cubic CoNb₃ (Pm3̄n, No. 223) by ML-r2SCAN, quasi-harmonic to first order → direction-averaged linear expansion coefficient α_L(300 K) computed with the r2SCAN functional 6.5 10⁻⁶/K
tetragonal Ba₂Ca₂Ga₁₀Pd₃ (P4̄2m, No. 111) by ML-r2SCAN, quasi-harmonic to first order → direction-averaged linear expansion coefficient α_L(300 K) computed with the r2SCAN functional 17.3 10⁻⁶/K
orthorhombic Ca₂Nb₁₀Ru₃ (Immm, No. 71) by ML-r2SCAN, quasi-harmonic to first order → direction-averaged linear expansion coefficient α_L(300 K) computed with the r2SCAN functional 6.9 10⁻⁶/K
Fr2CdSn (Cmcm) by ML-r2SCAN, quasi-harmonic to first order → direction-averaged linear expansion coefficient α_L(300 K) computed with the r2SCAN functional 27.5 10⁻⁶/K
monoclinic Cu₅Zn (C2/m, No. 12) by ML-DFT (r2SCAN) → average linear thermal expansivity at T = 300 K 16.1 10⁻⁶/K
cubic Be₅CaCo₃Rh₇ (Im3̄m, No. 229) by ML-DFT (r2SCAN) → average linear thermal expansivity at T = 300 K 10.1 10⁻⁶/K
HfTi3As2 (Fmm2) by ML-r2SCAN, quasi-harmonic to first order → direction-averaged linear expansion coefficient α_L(300 K) computed with the r2SCAN functional 8.8 10⁻⁶/K
monoclinic CoGeLaSi (P2₁/m, No. 11) by ML-r2SCAN, quasi-harmonic to first order → direction-averaged linear expansion coefficient α_L(300 K) computed with the r2SCAN functional 10.5 10⁻⁶/K
orthorhombic Ca₂Hf₃Mg₂S₁₀ (Fdd2, No. 43) by ML-r2SCAN+rVV10 → average linear thermal expansivity at T = 300 K 10.4 10⁻⁶/K
BaB2C16 (Amm2) by ML-r2SCAN, quasi-harmonic to first order → direction-averaged linear expansion coefficient α_L(300 K) computed with the r2SCAN functional 2.6 10⁻⁶/K
tetragonal As₃MoS₁₁Sc₃ (I4₁/a, No. 88) by ML-r2SCAN+rVV10 → average linear thermal expansivity at T = 300 K 9.8 10⁻⁶/K
cubic hafnium nitride (Fm3̄m, No. 225) by ML-r2SCAN, quasi-harmonic to first order → direction-averaged linear expansion coefficient α_L(300 K) computed with the r2SCAN functional 6.6 10⁻⁶/K